Mg<sub>16</sub>CdHg<sub>3</sub>Te<sub>20</sub> (010) [Cc] / ML-r²SCAN+rVV10 / surface energy 0.40 J/m²
CaZnSi2O6 [C2/c], As on O's site / ML-DD-RSH-CAM (remark: further charges may be stable) / transition level above valence band (0/-1) 4.94 eV
trinickel silicide (Ni<sub>3</sub>Si) [Pnma] / ML-DFT-r2SCAN / resistivity at 300 K 24.5 μΩ cm
Cu4ZnO5 [C2/m], (31-2) surface / ML-RPBE / adsorption energy of OH by RPBE 0.85 eV
amorphous 33.3Al<sub>2</sub>O<sub>3</sub>·44SrO·22.7SiO<sub>2</sub> / ML-DFT-HSE06 (remark: a learned potential made the glass) / estimated gap with tail states 5.07 eV
ScMn<sub>2</sub>Ge<sub>2</sub> [P4/mbm] / ML-DFT-r2SCAN / bulk modulus 90 GPa
Y16Rh15Li [Fm-3m], (110) surface / ML-DFT-r2SCAN / surface energy 1.33 J/m²
RhIn6Bi2 [P-62m], (30-32) surface / ML-r²SCAN+rVV10 / work function 4.11 eV
amorphous Sr71Si22Ti7 oxide / ML-DFT-r2SCAN (remark: a learned potential made the glass) / formation energy -3.15 eV/atom
Pnma GeS(100)/Pm-3m BaSnO<sub>3</sub>(110) stack / ML-r²SCAN+rVV10 (remark: this method failed a lab check) / work of separation 0.67 J/m²
Zr<sub>23</sub>IrN<sub>12</sub> [Pmm2] / ML-DFT-r2SCAN / estimated band gap 0.00 eV
amorphous Si52Ta26La22 oxynitride with 12% N / ML-DFT-r2SCAN (remark: a learned potential made the glass) / estimated gap with tail states 3.33 eV
SrAg2GeS4 [P3221] / ML-DFT-HSE06 / formation energy -0.85 eV per atom
Ca<sub>2</sub>Ni [Pnma] / ML-r²SCAN+rVV10 / shear modulus 14.9 GPa
amorphous Si<sub>39</sub>C<sub>61</sub> (2.924 g/cm3) / ML-r²SCAN+rVV10 (remark: a learned potential made the glass) / formation energy 0.36 eV/atom
CsSr<sub>9</sub>BeAs<sub>7</sub> [P6<sub>3</sub>/mmc] / ML-DFT-HSE06 / estimated band gap 1.42 eV